Surrogate-model predictions

Compound & Functional & Remark & Work of separation [J/m²] \\
\hline
TiSi2(001) (Fddd) on rhombohedral NaYS2(0001) & ML-estimated r2SCAN+rVV10 & this method failed a lab check: work of separation & 0.35 \\
cubic LuMg(100) on tetragonal HfSiS(001) & ML-estimated r2SCAN+rVV10 & - & 1.76 \\
L12 NbIr3(100) on tetragonal Sr4P2O(001) & ML-estimated r2SCAN+rVV10 & this method failed a lab check: work of separation & 1.96 \\
monoclinic HfTe3(001) on tetragonal SnO2(101) & ML-estimated r2SCAN+rVV10 & this method failed a lab check: work of separation & 0.45 \\
R-3m Sb(0001) on P6/mmm TiB2(10-11) & ML-estimated r2SCAN+rVV10 & - & 1.1 \\
cubic TiNiSn(110) on rhombohedral NaHoS2(10-14) & ML-estimated r2SCAN+rVV10 & - & 1.14 \\
film of Cu(111) on CaF2(111) & ML-estimated r2SCAN+rVV10 & this method failed a lab check: a work of adhesion's change between two substrates & 0.45 \\
Pm-3m LaMg(100) on P4/mbm KAlF4(001) & ML-estimated r2SCAN+rVV10 & this method failed a lab check: work of separation & 0.12 \\